Estimates, from a fitted model

Columns: ML-estimated bulk modulus [gigapascals]; ML-estimated Debye θ [K]; ML-estimated formation enthalpy [eV/atom]
SrNbCl5O16 = 19.7, 250, -0.68
NdTeCl = 61, 232, -2.10
Ba3MnSe4 = 42.4, 199, -1.97
Be2.99Y0.01As2 = 82, 467, -0.28
In4SiO8 = 167, 433, -2.17
AgCCl4 = 13.0, 148, -0.44
ScHSe2 = 33.5, 231, -1.19
Hf4Sn2Mo3C5 = 198, 365, -0.61
ZrCo3 = 165, 343, -0.29
NaNd2Ta3Ir2O15 = 145, 372, -2.64
CsZrSeN = 49.0, 208, -1.50
LaMn0.75Ga0.25O3 = 153, 428, -3.00
Ho3Tl2SiO3F9 = 78, 283, -3.51
NaDy(WO4)2 = 115, 327, -2.68
CuSeO4 = 54, 341, -0.82
Ca9Cr5O18 = 143, 538, -2.89
In0.539Nb3Te3.8S0.2 = 75, 216, -0.56
Ni2Ba3C0.3N0.7 = 29.0, 154, -0.27
HfBr4 = 11.7, 118, -1.58
Ca0.1Sr0.9F2 = 72, 384, -4.22
Mg2C = 98, 795, -0.06
Cu3Ta2O8 = 89, 350, -2.01
K2S0.99Te0.01 (space group Fm-3m) = 22.0, 248, -1.34
K0.54Ba0.46Fe2As2 = 56, 273, -0.48
NaB(SiO3)2 (space group C2/c) = 85, 663, -2.94
FeVZr (space group P63/mmc) = 143, 332, -0.20
Zn0.37Co0.37Fe0.18Mg0.08Al1.99O4 = 214, 750, -2.98
Zn0.74Fe0.18Mg0.08Al1.8Y0.2O4 = 203, 716, -3.08
NiTa3O6 = 220, 395, -2.47
Li2Eu = 12.7, 176, -0.03
Cr0.3Rh2.7Br = 108, 255, -0.22
SrBe2Sb2 = 54, 297, -0.46